F30Ge3Sn2Zn5 (Cc)
functional: ML-HSE06
electronic permittivity: 2.13

GaAs with a Ti0.9Sc0.1O1.95 overlayer
functional: ML-r2SCAN with hybrid band edges
remark: a learned potential made the glass; this method failed a lab check
electron barrier: 0.63 eV

BaGa2Y2 (I4/mmm)
functional: ML-r2SCAN
shear modulus: 24.1 GPa

FeK4O5Sc (P21/m), at 300 K
functional: ML-r2SCAN
isotopically pure lattice thermal conductivity: 1.60 W/(m K)